Estimates, from a fitted model

# ML-estimated incompressibility [GPa]; ML-estimated shear modulus G [GPa]; ML-estimated formation enthalpy [eV per atom]
Mn₄BaP₁₂ is 100 78 -0.50
NaI₀.₉₇Cl₀.₀₃O₄ is 26 13.7 -0.69
FePrS₃ is 77 35.4 -1.51
Al2Mo2C is 170 98 -0.29
CeNaSb₂ is 42 22.3 -0.94
MnBaO₂ is 80 34.6 -2.49
Sr₂CuBa₂As₂O₈ is 68 33.0 -2.43
Ce0.87Sm0.13O1.925 is 200 80 -3.80
Lu₄.₃PdCd₈.₇ (P6₃/mmc) is 74 33.8 -0.40
Sr8Ga2.3Si27Ge16.7 is 72 40.2 -0.24
B₀.₃₀₄EuLa₀.₀₁₆Pd₃ is 130 41.4 -0.68
NH₄P₄O₆Cl is 18 10.9 -1.40
K₂GeTe₃ is 14 7.1 -0.73
HgLi₂O₂ is 53 23.6 -1.48
InNbZrC is 160 88 -0.67
Co23Ge6 is 180 63 -0.12
Li₇Si₂ is 29 22.3 -0.25
BaCd₂As₀.₁₇P₁.₈₃ is 54 32.8 -0.72
Sb₅.₈Te₁.₂Mo₃ is 110 61 -0.16
Ba₂CeC₂.₉Hg₀.₁O₉F is 70 33.4 -2.70
Al₄GeC₄ is 170 105 -0.15
Cu₃Sc₅ is 77 26.3 -0.24
Yb0.5Y0.5 is 23 13.7 -0.02
CaTcS3 is 75 39.2 -1.30